Values estimated by a neural network (not first-principles results).

compound & theory & remark & unrelaxed work of separation [J/m²] \\
\hline
largely disordered La on amorphous HfSiO4 & ML-r2SCAN meta-GGA & a learned potential made the glass & 3.2 \\
LuY/a-Al$_2$O$_3$ & ML-r2SCAN meta-GGA & a learned potential made the glass & 4.3 \\
crystalline Hf$_3$TaN$_4$/a-Al$_2$O$_3$ & ML-r2SCAN meta-GGA & a learned potential made the glass & 1.0 \\
BiCa/a-SiO$_2$ & ML-r2SCAN meta-GGA & a learned potential made the glass & 1.2 \\
largely disordered W$_3$La/a-Al$_2$O$_3$, with 7 interfacial O atoms per nm² & ML-r2SCAN meta-GGA & a learned potential made the glass & 2.5 \\
Rh3Lu on amorphous ZrO2 with 4.5 O/nm² between them & ML-r2SCAN meta-GGA & a learned potential made the glass & 4.1 \\
crystalline Ta$_3$YN$_4$/a-Al$_2$O$_3$, with 4.5 interfacial O atoms per nm² & ML-r2SCAN meta-GGA & a learned potential made the glass & 4.1 \\
Bi$_3$Ir/a-Al$_2$O$_3$ & ML-r2SCAN meta-GGA & a learned potential made the glass & 0.2 \\